ML-DFT-r2SCAN predicts that DyGaO<sub>3</sub> in Pnma (remark: 4f moments left out) has a magnetic moment of 0.000 Bohr magnetons per atom.